Estimates, from a fitted model

# ML-estimated band gap energy [eV]; ML-estimated atomic volume [Å³ per atom]; ML-estimated formation enthalpy [eV/atom]
SiCo0.25Pb1.75Se4: 1.31 27 -0.51
CuW0.8Mo0.2S4: 1.59 22 -0.48
B3CsO7Pt: 2.71 13.6 -2.1
Cd0.8In2.037Al0.063Ag0.1Te4: 1.10 34 -0.43
Co3LaN3: 0.56 12.0 -0.56
TiZn6Ga6Se2S15: 2.62 21 -1.0
Te0.02As1.98S3: 2.47 24 -0.18
Rb3Sn2Te6Y: 1.15 38 -1.0